Output of a DFT surrogate for real and hypothetical materials.

According to ML-r2SCAN with HSE06 band edges, Si_{Ge} in GeO6S2 [P2_1/c] (optimal growth conditions for forming the defect) (remark: further charges may be stable) has an E_form (E_F at midgap) of 0.64 eV.
According to ML-r2SCAN+rVV10 with HSE06 band edges, ML ZrSe3/Pb(111) (remark: this method failed a lab check) has an electron barrier height of 0.41 eV.
According to ML-PBEsol, Al3PtZr2 [R-3m] has an enthalpy of formation of -0.82 eV atom⁻¹.
At the ML-r²SCAN level, v_{Ag}^{0} in Ag2MgS2 [P2_1/c] (at the Ag-rich extreme) shows a formation energy E_f of 0.76 eV.
According to ML-r2SCAN+U, Ag3Cd2Co2F15Rb3 [P-1] has an electron band mass of 1.42 m_0.
At the ML-r²SCAN level, GeHgO5Si [P4_2/nmc] shows an enthalpy of formation of -1.83 eV atom⁻¹.
According to ML-r²SCAN, a dilute Y impurity in Nb [Im-3m] has a solution enthalpy referenced to the pure solute element of 1.49 eV.
At the ML-r²SCAN level, Al2Se4Zn (101) [I-42m] shows an ionization potential (IP) of 6.26 eV.
According to ML-r²SCAN, amorphous Mg-doped SiO2 (12 cation % Mg) (remark: a learned potential made the glass) has a low-frequency dielectric constant of 4.40.
At the ML-r²SCAN level, InIr2Y2 [Immm] shows a B_0 of 123 GPa.
At the ML-r2SCAN+rVV10 level, LaNSr2 [P4/mmm] shows an enthalpy of formation of -0.60 eV atom⁻¹.
According to ML-r2SCAN+rVV10 with HSE06 band edges, As on Te's site in HgGa4Sb4Te [R3m] (remark: further charges may be stable) has an E(1−/0) - E_VBM of 0.00 eV.
According to ML-r²SCAN, Ca12ClKO26S2Si4 [R-3m] (temperature: 300 K) has a κ_lat without phonon-isotope scattering of 1.71 W/m·K.
According to ML-r2SCAN+rVV10, P-4m2 InGaAs2(100) [zincblende (110)] on Fm-3m Fe3Al(110) (remark: this method failed a lab check) has an interface separation energy of 2.41 J m-2.
At the ML-r2SCAN+rVV10 level, amorphous Al50Ti28Ta17Ba5 oxide (remark: a learned potential made the glass) shows a Young's modulus E of 122 GPa.
According to ML-r²SCAN, Al2Ge2HfPd6Ru [P-6m2] has a plasma frequency ω_p of 3.67 eV.